Estimates from a network trained on simulations for materials that may not exist (not simulated directly).

SrSi2B2O8 (001) [Pnma, No. 62], from the bulk band edges by ML-HSE06 -> E_vac − E_VBM 8.54 eV
Ag7PS6 [P2_13, No. 198] by ML-HSE06 -> estimated bandgap energy 1.97 eV
LiAl2PS2 [Pnnm, No. 58], native S interstitial (S_i) by ML-r2SCAN with HSE06 band edges (remark: further charges may be stable) -> ε(1+/0) − E_v 0.82 eV
perovskite LaLuO3(100)/tetragonal AgYTe2(001) junction, coincidence cell 2 by ML-r2SCAN+rVV10 (remark: this method failed a lab check) -> work of separation per unit area 1.01 J/m²
single-layer WSe2/Sc0.8Y0.2O1.5 interface by ML-r2SCAN with hybrid band edges (remark: a learned potential made the glass; this method failed a lab check) -> electron barrier height 2.28 eV
SrP2 [P2_1/c, No. 14], Sr-site vacancy (V_Sr), in the growth that favours it most by ML-r2SCAN+rVV10 with HSE06 band edges (remark: further charges may be stable) -> formation energy with the Fermi level at midgap 1.40 eV
Hf3Cd [Pm-3m, No. 221] by ML-r2SCAN -> modulus of rigidity 56 GPa
CaAlPdO4F [C2/c, No. 15], substitutional Gd impurity at the Pd site (Gd_Pd) by ML-HSE06 (remark: further charges may be stable; 4f levels left out) -> ε(0/1−) − E_v 0.56 eV
La5Pt2Si3 [Cmcm] by ML-r2SCAN -> ρ(300 K) 213 μΩ cm
Y2(SO4)3 [Pbcn] by ML-r2SCAN -> effective mass of a hole (m*_h) 13.4 m0
Ti6MnC6N [R-3, No. 148] by ML-r2SCAN, quasi-harmonic to first order -> r²SCAN orientation-averaged coefficient of linear thermal expansion at 300 K 6.6 ×10⁻⁶ K⁻¹
SrPbCdO4 [P2/m], at 300 K by ML-r2SCAN -> lattice thermal conductivity without isotope scattering 5.2 W m⁻¹ K⁻¹
AlCrFe4Se8 [P-1] by ML-r2SCAN -> electronic dielectric constant 11.7
interface of PbHfO3 with Ba0.5Pb0.5SnO3, (001) orientation, at the in-plane lattice constant of SrTiO3 by an ML model of a dielectric-dependent hybrid with spin–orbit coupling (remark: this method failed a lab check) -> valence band lineup (PbHfO3 measured from Ba0.5Pb0.5SnO3) 0.77 eV
In3As2P [Cmc2_1, No. 36] by ML-GW (G0W0@r2SCAN) -> estimated bandgap energy 0.78 eV
C6H8Na2O11S2 [P-1, No. 2] by ML-r2SCAN -> direction-averaged coefficient of linear thermal expansion (CLTE) at 300 K 20.6 ×10⁻⁶ K⁻¹
Sr6RhAs2 [Pnnm, No. 58] by ML-r2SCAN+rVV10 -> estimated bandgap energy 0.00 eV
Li24CuNb7O28 [P1] by ML-r2SCAN -> estimated bandgap energy 0.76 eV
Sr3InAs3 [Cmce, No. 64], substitutional Li impurity at the Sr site (Li_Sr) by ML-HSE06 (remark: further charges may be stable) -> ε(0/1−) − E_v 0.11 eV
Zr3BiTe [P21/m] by ML-r2SCAN -> ρ(300 K) 94 μΩ cm
tetragonal ZnGeP2(100)/rhombohedral MgPSe3(0001) interface by ML-r2SCAN+rVV10 with HSE06 band edges -> valence band lineup (ZnGeP2 measured from MgPSe3) 1.12 eV
Cr3Ga contact on Ga2AsP(110) by ML-r2SCAN with HSE06 band edges (remark: this method failed a lab check) -> Φ_Bn 0.95 eV
C22H14BrN3 [Cc, No. 9] by ML-r2SCAN+rVV10 -> bulk modulus 11.8 GPa
CsAgSnSe2 [C2/m, No. 12] by ML-r2SCAN+rVV10 -> effective mass of a hole (m*_h) 1.16 m0